Values estimated by a neural network for possibly hypothetical materials

Within ML-r2SCAN meta-GGA, Sr$_{8}$Mn$_{2}$FeC$_{8}$ in No. 12 is found to have an estimated E$_{g}$ of 0.0 eV. Within ML-r2SCAN meta-GGA, a neutral Rh vacancy defect in Sr$_{2}$Rh$_{4}$SnGe$_{3}$ in No. 115 (Rh-rich chemical potentials) is found to have a ΔE$_{f}$ of 1.3 eV. a-Hf$_{0.52}$Sr$_{0.48}$O$_{x}$ was studied in ML-r²SCAN+rVV10 (remark: a learned potential made the glass), where its elastic modulus (E) equals 86 GPa. Within ML-HSE06 hybrid DFT, Na$_{2}$Li$_{4}$U$_{3}$Mo$_{6}$O$_{30}$ in No. 2 is found to have an estimated E$_{g}$ of 4.1 eV. Within ML-r²SCAN+U+rVV10, Sn$_{3}$(SO$_{4}$)$_{2}$(OH)$_{5}$·2H$_{2}$O in No. 1 is found to have an effective mass of holes of 8 mₑ. Y$_{2}$GaSb in No. 11 was studied in ML-r²SCAN+rVV10, where its bulk modulus B equals 74 GPa. Within ML-r²SCAN with hybrid band edges, amorphous B$_{0.8}$Sc$_{0.2}$O$_{1.5}$ on Si (remark: a learned potential made the glass; this method failed a lab check) is found to have a conduction band offset (B$_{0.8}$Sc$_{0.2}$O$_{1.5}$ relative to Si) of 2.9 eV. SmSnO$_{4}$Cl in No. 12 was studied in ML-HSE06 hybrid DFT (remark: 4f levels left out), where its estimated E$_{g}$ equals 3.9 eV. In$_{2}$Ga$_{7}$S$_{9}$(001) in No. 12 was studied in ML-r²SCAN+rVV10, where its E$_{surf}$ equals 0.2 J/m². 1L SnO/CoSi$_{2}$(111) was studied in ML-r²SCAN+rVV10 with HSE06 band edges (remark: this method failed a lab check), where its Schottky barrier to the conduction band equals 1.6 eV. Within ML-r2SCAN meta-GGA, GeSb$_{2}$Se$_{4}$ in No. 8 (remark: without LO-TO splitting) is found to have a maximum zone-center phonon frequency (no LO-TO splitting) of 213 cm-1. Within ML-r²SCAN+rVV10, amorphous silicon barium aluminum oxynitride (Si$_{0.9}$Ba$_{0.07}$Al$_{0.03}$O$_{1.059}$N$_{0.57}$) (remark: a learned potential made the glass) is found to have a gravimetric density of 2.9 g cm⁻³. Within ML-r²SCAN+U, Rb$_{2}$VO(Te$_{2}$O$_{7}$) in No. 100 is found to have a CBM effective mass of 5 mₑ. La3ScRu4 in P4/mmm was studied in ML-r2SCAN meta-GGA, where its bulk modulus B equals 103 GPa. Within ML-r2SCAN meta-GGA, SrCS$_{3}$ in No. 62 is found to have a high-frequency dielectric constant of 4.3. Within ML-HSE06 hybrid DFT, KTa3O8 in Pmmn is found to have an estimated E$_{g}$ of 4.7 eV. Within ML-r²SCAN+U+rVV10, FeMgTe$_{2}$Se$_{2}$O$_{10}$ in No. 2 is found to have a shear modulus G of 28 GPa. MgTiN$_{2}$(110) in No. 33 (from the bulk band edges) was studied in ML-r2SCAN meta-GGA, where its ionization potential equals 4.6 eV. Within ML-r2SCAN meta-GGA, Ac$_{6}$Hf$_{2}$Si$_{3}$Ni$_{4}$Pt$_{5}$(010) in No. 38 is found to have an electron work function of 2.8 eV. Within ML-r²SCAN with HSE06 band edges, a film of Pd$_{2}$Ga on 3C-SiC(100) (remark: this method failed a lab check) is found to have a Schottky barrier to the conduction band of 0.8 eV. Within ML-r²SCAN+rVV10, Ta$_{4}$Mn$_{3}$ReSiGe$_{3}$ in No. 156 is found to have a plasma frequency ω$_{p}$ of 1.6 eV. Within ML-r²SCAN+rVV10, a-Ge–Sb–Se (33 at.% Ge, 35 at.% Sb and 32 at.% Se) (remark: a learned potential made the glass) is found to have an E$_{form}$ of 0.0 eV/atom. Within ML-r2SCAN meta-GGA, Ti$_{2}$MoMn$_{2}$FeMg$_{4}$ in No. 187 is found to have a ΔH$_{f}$ of 0.1 eV/atom. Within ML-HSE06 hybrid DFT, K$_{2}$Na$_{2}$IrO$_{4}$ in No. 12 is found to have a high-frequency dielectric constant of 3.4. Within ML-r²SCAN+rVV10, Sc6AgTe2 in P-62m is found to have an estimated E$_{g}$ of 0.0 eV. Within ML-r2SCAN meta-GGA, a film of NbC on BP(001) is found to have an interfacial energy σ of 1.4 J/m². Within ML-r2SCAN meta-GGA, Ni$_{2}$Pt$_{7}$(0001) in No. 162 is found to have an O adsorption energy (r2SCAN) of 1.9 eV. MnFeIn2O6 in Pnma was studied in ML-r²SCAN+U, where its effective mass of holes equals 3.0 mₑ. Within ML-r2SCAN meta-GGA, BaSrCdO$_{3}$ in No. 15 is found to have an effective mass of holes of 2.2 mₑ. Within ML-r²SCAN with hybrid band edges, amorphous InN on monolayer WSe2 (remark: a learned potential made the glass; this method failed a lab check) is found to have a conduction band offset (InN relative to WSe$_{2}$) of -1.0 eV. Within ML-r²SCAN with HSE06 band edges, a film of ScIr on InAlP$_{2}$(001) (remark: this method failed a lab check) is found to have a Schottky barrier to the conduction band of 0.9 eV. TiMn$_{2}$B$_{4}$(001) in No. 71 was studied in ML-r2SCAN meta-GGA, where its electron work function equals 4.0 eV.